According to ML-DFT (r2SCAN), V₂Hf₂C₃ in C2/m has a reflectivity at 550 nm of 46.4 %. At the ML-DFT (r2SCAN) level, Ac2Mg12Zn3Cd4In3 in P-6m2 shows a reflectivity at 550 nm of 73.5 %. At the ML-DFT (r2SCAN) level, Bi₄Ni₈As₄SI in P4 shows a reflectivity at 550 nm of 51.0 %. At the ML-DFT (r2SCAN) level, Al₃Ni in Pm3̄m shows a reflectivity at 550 nm of 65.2 %. According to ML-r2SCAN+rVV10, Zr4Cu3P8RhAu4 in I-4m2 has a reflectivity at 550 nm of 50.4 %. At the ML-DFT (r2SCAN) level, Ni₃CoFe₅YSi₄ in Ima2 shows a reflectivity at 550 nm of 52.8 %. According to ML-DFT (r2SCAN), Sr3MgZn3Mo8W2 in Cmcm has a reflectivity at 550 nm of 54.9 %. According to ML-DFT (r2SCAN), Pt₂Ni₅Mn in Pbam has a reflectivity at 550 nm of 64.7 %. According to ML-DFT (r2SCAN), ScAg5Al7 in Imm2 has a reflectivity at 550 nm of 63.2 %. According to ML-DFT (r2SCAN), SnNiTi in I4mm has a reflectivity at 550 nm of 49.0 %. At the ML-DFT (r2SCAN) level, Sn₄Ir₂Ti in R3̄m shows a reflectivity at 550 nm of 47.9 %. According to ML-DFT (r2SCAN), SrIn in Pm3̄m has a reflectivity at 550 nm of 61.7 %. At the ML-DFT (r2SCAN) level, TiV5Ir2 in P-4m2 shows a reflectivity at 550 nm of 66.0 %. According to ML-DFT (r2SCAN), ordered Zr₀.₅Ti₀.₅Pt₃ in P4/mmm has a reflectivity at 550 nm of 60.1 %. At the ML-DFT (r2SCAN) level, Ni₇In₅Np₄₂Se₂₂ in I4₁/amd shows a reflectivity at 550 nm of 46.7 %. At the ML-DFT (r2SCAN) level, ZrAgAu11 in C2/m shows a reflectivity at 550 nm of 60.2 %. At the ML-DFT (r2SCAN) level, Ti₂Nb₃Al in P6̄2m shows a reflectivity at 550 nm of 57.6 %. According to ML-DFT (r2SCAN), Rh₇Si in Fm3̄m has a reflectivity at 550 nm of 75.3 %. At the ML-DFT (r2SCAN) level, Pt₃Nd₂Ge₅ in Ibam shows a reflectivity at 550 nm of 50.0 %. According to ML-DFT (r2SCAN), InSi2Au10 in Fmmm has a reflectivity at 550 nm of 67.6 %. According to ML-DFT (r2SCAN), Ga₃TiTaZrB₃ in R3̄m has a reflectivity at 550 nm of 51.3 %. According to ML-DFT (r2SCAN), GaAgRhBa₂ in P4/nmm has a reflectivity at 550 nm of 45.3 %. According to ML-DFT (r2SCAN), In₄Pd₄Sr₃ in Immm has a reflectivity at 550 nm of 54.5 %. At the ML-DFT (r2SCAN) level, MgY₆La₂ in Pnnm shows a reflectivity at 550 nm of 58.5 %. At the ML-DFT (r2SCAN) level, Tc₈BaP₄ in I4/m shows a reflectivity at 550 nm of 53.6 %. According to ML-DFT (r2SCAN), GaAuRhBa₂ in P4/nmm has a reflectivity at 550 nm of 43.7 %. According to ML-DFT (r2SCAN), GaAlLa₆Ge₆ in C2/m has a reflectivity at 550 nm of 48.3 %. At the ML-DFT (r2SCAN) level, Ti₅ScN₄ in C2/m shows a reflectivity at 550 nm of 50.9 %. According to ML-DFT (r2SCAN), BaPtAu4 in Pmma has a reflectivity at 550 nm of 51.2 %. At the ML-DFT (r2SCAN) level, Au₂Pt₁₀Cu₃Y₃Ba in R3̄m shows a reflectivity at 550 nm of 58.9 %. According to ML-DFT (r2SCAN), Cu₂FeIn₃Zn₉Sr₆ in C2/m has a reflectivity at 550 nm of 60.9 %. At the ML-DFT (r2SCAN) level, Zr7Pa2B2N7 in P4/nmm shows a reflectivity at 550 nm of 43.3 %.